Values estimated by a neural network for materials that may not exist:

When triclinic Al4 Be6 S3 Te9 (P-1) is calculated with ML-r2SCAN, the mean lattice thermal conductivity with one isotope of each element at 300 K by the Boltzmann equation in r2SCAN is 10 W/(m K).
We ran ML-r²SCAN+rVV10 on tetragonal Au1 Cd1 Ge1 H1 S4 (P4/mmm) (at a temperature of 300 K) and found that its isotopically pure lattice thermal conductivity is 2.1 W/(m K).
We ran ML-r2SCAN on CoBCrO4 (P4122) (at 300 K) and found that its isotopically pure lattice thermal conductivity is 17 W/(m K).
We ran ML-r2SCAN on ThTi2Mn2O11 (P-1) and found that its mean lattice thermal conductivity with one isotope of each element at 300 K by the Boltzmann equation in r2SCAN is 4 W/(m K).
We ran ML-r2SCAN on tetragonal Bi14 Mo1 O24 (I4/m) and found that its mean lattice thermal conductivity with one isotope of each element at 300 K by the Boltzmann equation in r2SCAN is 0.9 W/(m K).
When orthorhombic F2 I1 (Cmce) (at a temperature of 300 K) is calculated with ML-r²SCAN+rVV10, the isotopically pure lattice thermal conductivity is 1.3 W/(m K).
We ran ML-r²SCAN+U on monoclinic Bi2 Cu1 Mn1 O6 (C2) (at a temperature of 300 K) and found that its isotopically pure lattice thermal conductivity is 2.1 W/(m K).
We ran ML-r²SCAN+rVV10 on BaCaMg2Si2Se8 (P21/m) (at 300 K) and found that its isotopically pure lattice thermal conductivity is 0.7 W/(m K).
We ran ML-r2SCAN on Sc3AlP4 (P-43m) and found that its mean lattice thermal conductivity with one isotope of each element at 300 K by the Boltzmann equation in r2SCAN is 16 W/(m K).
We ran ML-r²SCAN+U on BaMnPtF6 (P312) (at 300 K) and found that its isotopically pure lattice thermal conductivity is 1.6 W/(m K).
When orthorhombic As2 Ca1 Ra2 (Ibam) (at a temperature of 300 K) is calculated with ML-r²SCAN+rVV10, the isotopically pure lattice thermal conductivity is 1.0 W/(m K).
We ran ML-r2SCAN on SrB6O4N4 (C2/c) (temperature: 300) and found that its mean lattice thermal conductivity with one isotope of each element at 300 K by the Boltzmann equation in r2SCAN is 10 W/(m K).
When C3H5N3S (P21/c) (at 300 K) is calculated with ML-r2SCAN, the isotopically pure lattice thermal conductivity is 1.6 W/(m K).
When tetragonal Ca2 O1 P2 Sr2 (I4/mmm) (at a temperature of 300 K) is calculated with ML-r²SCAN+rVV10, the isotopically pure lattice thermal conductivity is 5 W/(m K).
We ran ML-r2SCAN on orthorhombic Ag1 C4 N3 (Ima2) (at a temperature of 300 K) and found that its isotopically pure lattice thermal conductivity is 1.2 W/(m K).
When triclinic Be1 Cs1 Dy1 Te3 (P-1) (at a temperature of 300 K) is calculated with ML-r2SCAN, the isotopically pure lattice thermal conductivity is 0.7 W/(m K).